Surrogate-model predictions

compound & theory & remark & work of separation [J/m²] \\
\hline
cubic ThN(100)/trigonal Pr₂O₃(011̄1) junction & ML-predicted r2SCAN+rVV10 & this method failed a lab check: work of separation & 1.61 \\
P4/mmm BaNb4O6(001) on P-3m1 PtS2(0001) & ML-predicted r2SCAN+rVV10 & this method failed a lab check: work of separation & 0.99 \\
P3121 IrGe4(0001) on P21/m MoTe2(001) & ML-predicted r2SCAN+rVV10 & - & 0.79 \\
B2 PrMg(110)/tetragonal Nb₄O₅(100) junction & ML-predicted r2SCAN+rVV10 & - & 2.79 \\
hexagonal NiSb(101̄1)/cubic VN(100) junction & ML-predicted r2SCAN+rVV10 & - & 2.25 \\
rhombohedral TlSbTe₂(0001)/rhombohedral InSe(0001) junction & ML-predicted r2SCAN+rVV10 & - & 0.17 \\
cubic TiPtGe(110)/tetragonal ZrO₂(100) junction & ML-predicted r2SCAN+rVV10 & - & 1.97 \\
I-4 Ni3P(110) on P4/nmm BiOBr(001) & ML-predicted r2SCAN+rVV10 & this method failed a lab check: work of separation & 0.51 \\
La(001) on TiSi(110) (FeB structure) & ML-predicted r2SCAN+rVV10 & this method has passed no lab check, and failed one on pairs that react & 2.33 \\
PbFCl-type BaHCl(001)/trigonal SnS₂(0001) junction & ML-predicted r2SCAN+rVV10 & - & 0.29 \\
cubic CdS(100)/defect chalcopyrite ZnIn₂Se₄(100) junction & ML-predicted r2SCAN+rVV10 & - & 0.99 \\
AgMg(110) on OsO2(110) (rutile structure) & ML-predicted r2SCAN+rVV10 & this method has passed no lab check, and failed one on pairs that react & 2.44 \\